Estimates, from a fitted model

For each compound: ML-estimated lattice constant [Å]; ML-estimated coefficient of thermal conductivity [W/mK]; ML-estimated elastic modulus E [GPa]; ML-estimated Debye θ [K]; ML-estimated bulk modulus [GPa]
Sr₁.₈₈Ba₀.₁₂MnO₂Cu₁.₅Se₂ (space group No. 139) | 4.051 1.62 89 250 67
Cu₂MgSc₂ (space group No. 127) | 7.05 19.6 58 280 73
Pr2Mn5N3 (space group P4/mbm) | 4.661 4.09 184 400 120
TiFe₀.₅Os₀.₅Ni₀.₂₅Sb (space group No. 216) | 6.53 5.8 181 340 150
Cu₂SiO₄ (space group No. 141) | 6.75 5.9 146 480 100
Cr1.97Fe0.03GeC (space group P63/mmc) | 2.995 16.2 213 470 180
MgPtF6 (space group R-3) | 5.026 3.46 66 320 32
Ce₂Si₁₇ (space group No. 166) | 9.19 17.7 145 470 100